Machine-learning estimates, not calculations

zinc-blende ZnSe, mobile interstitial Ga in charge state -1; ML-HSE06; long-range migration barrier 0.97 eV
B1 MgO, 1NN complex of substitutional Li on the Mg site with the Cl-on-O substitution; ML-estimated HSE06 (remark: shallow levels aren't counted); ε(+1/0) above the valence band maximum 0.13 eV
zircon, ZrSiO4, Zn interstitial, q = +2; estimated r2SCAN; hopping barrier for long-range diffusion 0.06 eV
zircon-type HfSiO4, 1NN complex of a vacant O site with one Fe atom in an interstitial position; ML-HSE06; binding energy (positive if they attract) (between neutral defects) 1.2 eV
alpha-GaN, Mg_Ga-Fe_i pair; ML-HSE06; fixed-charge binding energy for Mg_Ga(-1) + Fe_i(+3) → Mg_Ga–Fe_i(+2) 2 eV
monoclinic HfO2, As on Hf's site next to a vacancy of O; ML-predicted HSE06; binding energy for E_F pinned at the conduction band's bottom 1.81 eV
Hf0.5Zr0.5O2 in hafnia's polar orthorhombic form, with Hf and Zr in alternate (001) planes, F_i defect immediately neighbouring the Cu-on-Hf substitution; ML-HSE06; binding energy (positive if they attract) (Fermi level at mid-gap) 0.24 eV
ZnTe (F-43m), As interstitial, q = +1, zinc-blende; ML-r2SCAN; energy barrier for diffusion (excluding formation) 0.49 eV
diamond cubic Si, extra Cl atom between lattice sites paired with a single Li interstitial at nearest-neighbour distance; surrogate HSE06; Fermi-level-dependent binding energy at the valence band's top -0.04 eV
TaN (P-6m2), vacancy-mediated magnesium diffusion, WC-type, on N's site, paired with a vacancy of N; ML-estimated r2SCAN; migration barrier 4.63 eV
wurtzite AlN, Be_Al-Lu_Al pair; estimated HSE06; binding energy for all-neutral constituents 0.27 eV
hexagonal La2O3, Se_O–V_O complex carrying total charge +2; ML-predicted r2SCAN; migration barrier 1.74 eV
4H-SiC, Mg atom occupying a Si site beside F replacing a C atom; ML-estimated HSE06 (remark: shallow levels aren't counted); transition level below conduction band (+1/0) 1.31 eV
α-Al2O3, Lu_Al-Y_Al complex; surrogate HSE06 (remark: shallow levels aren't counted); +2/+1 thermodynamic level (from VBM) 0.15 eV
monoclinic ZrO2, nearest-neighbor pair of tantalum replacing a zirconium atom and substitutional rhenium on the zirconium sublattice; surrogate HSE06; fixed-charge binding energy (q = +2) -0.08 eV
InGaZnO4 (P2/m), single Y atom replacing Ga next to an empty Ga lattice site, an ordered alloy; estimated HSE06; defect-pair binding energy for Y_Ga(0) + v_Ga(-3) → Y_Ga–v_Ga(-3) 0.43 eV